Estimated by a model fitted to DFT

* cubic ThO₂ (111) grown on hexagonal WS₂ (0001): ML-predicted r²SCAN+rVV10 ideal work of separation (W_sep) 0.52 J/m2
* P63/mmc Lu(10-10) on P213 ZrOS(100): ML-predicted r²SCAN+rVV10 (remark: this method failed a lab check: work of separation) ideal work of separation (W_sep) 3.37 J/m2
* Pm-3m ZrRh3(100) on I4/mcm Ta2Ni(211): ML-predicted r²SCAN+rVV10 ideal work of separation (W_sep) 6.2 J/m2
* cubic FeNi₃ (111) grown on trigonal AlPO₄ (0001): ML-predicted r²SCAN+rVV10 (remark: this method failed a lab check: work of separation) ideal work of separation (W_sep) 1.75 J/m2
* orthorhombic CoGe₂ (111) grown on cubic NbIr₃ (110): ML-predicted r²SCAN+rVV10 ideal work of separation (W_sep) 3.95 J/m2
* P63mc MgTe(11-20) on R3c BiAlO3(11-20): ML-predicted r²SCAN+rVV10 ideal work of separation (W_sep) 0.99 J/m2
* tetragonal NbIr (110) grown on tetragonal MoB (001): ML-predicted r²SCAN+rVV10 ideal work of separation (W_sep) 5.38 J/m2
* tetragonal Co₂B (101) grown on monoclinic NdNbO₄ (010): ML-predicted r²SCAN+rVV10 (remark: this method failed a lab check: work of separation) ideal work of separation (W_sep) 1.27 J/m2
* Al(001) on MgB-ended MgB2(10−14) (aluminium diboride structure): ML-predicted r²SCAN+rVV10 (remark: this method has passed no lab check, and failed one on pairs that react) separation work 1.97 J/m2
* hexagonal SrPd₅ (0001) grown on trigonal Hf₂N₂S (0001): ML-predicted r²SCAN+rVV10 (remark: this method failed a lab check: work of separation) ideal work of separation (W_sep) 2.21 J/m2
* R-3m Bi4Se3(0001) on P63/mmc Ti3AlC2(0001): ML-predicted r²SCAN+rVV10 ideal work of separation (W_sep) 3.07 J/m2
* cubic Al (110) grown on cubic ErMg (110): ML-predicted r²SCAN+rVV10 ideal work of separation (W_sep) 2.26 J/m2
* Pm-3n W(110) on Cmc21 K2S3(010): ML-predicted r²SCAN+rVV10 (remark: this method failed a lab check: work of separation) ideal work of separation (W_sep) 3.25 J/m2
* cubic ZrMo₂ (100) grown on orthorhombic IrGe (001): ML-predicted r²SCAN+rVV10 ideal work of separation (W_sep) 4.6 J/m2
* cubic DyH₂ (111) grown on tetragonal MoO₂ (101): ML-predicted r²SCAN+rVV10 ideal work of separation (W_sep) 2.6 J/m2
* F-43m CdTe(110) on I-42d CuAlSe2(110): ML-predicted r²SCAN+rVV10 ideal work of separation (W_sep) 0.36 J/m2